Machine-learning estimates for materials that may not exist.

Calculations on Rh in dilute solid solution in bcc Mg with ML-r²SCAN yield a heat of solution from its element of -1.06 eV. Calculations on a neutral Ti vacancy in Ti3Sn11O7 in P1 (Ti-rich) with ML-r²SCAN yield a formation energy of 5.27 eV. With ML-r²SCAN, we obtain for Co$_{3}$NiGe$_{8}$ (cobalt nickel germanide) in Pm$\bar{3}$m a resistivity at 300 K of 14.5 μΩ cm. With ML-r²SCAN, we obtain for Al in dilute solid solution in bcc W a heat of solution from its element of 0.02 eV. Calculations on the interface between TiN(001) and LaPO$_{4}$(010) with ML-r2SCAN+rVV10 with HSE06 band edges yield an electron barrier of 2.21 eV. Calculations on the (10-10) surface of MoAl2 in P6222 with ML-r²SCAN yield a work function of 4.22 eV. With ML-r2SCAN+rVV10 with HSE06 band edges, we obtain for BaI$_{2}$(100) deposited on InN(10$\bar{1}$0) a valence offset (film less substrate) of -0.69 eV. Calculations on the W$_{2}$NB$_{6}$(0 2 1) surface in Cmcm with ML-r²SCAN yield a work function of 5.19 eV.